- ZnCd3S4 (R3m): ML-r²SCAN vibrational contribution to the free energy at 50 K 32.3 meV/atom
- orthorhombic Be3Si2Ge3O13 (Cmcm, no. 63): ML-r²SCAN vibrational contribution to the free energy at 50 K 97.8 meV/atom
- monoclinic Sn5Zn2Be6As19P3 (C2, no. 5): ML-r²SCAN+rVV10 vibrational contribution to the free energy at 50 K 41.8 meV/atom
- triclinic AlGa2P3 (P1, no. 1): ML-r²SCAN vibrational contribution to the free energy at 50 K 50.0 meV/atom
- Li2Ge(OH)6 (P21/c): ML-r²SCAN vibrational contribution to the free energy at 50 K 170.9 meV/atom
- orthorhombic NbZnN (Amm2, no. 38): ML-r²SCAN vibrational contribution to the free energy at 50 K 54.1 meV/atom
- rhombohedral SrGeB2O6 (R-3, no. 148): ML-r²SCAN vibrational contribution to the free energy at 50 K 100.4 meV/atom
- trigonal Ba3Ge6O9Sb4 (P3, no. 143): ML-r²SCAN vibrational contribution to the free energy at 50 K 45.4 meV/atom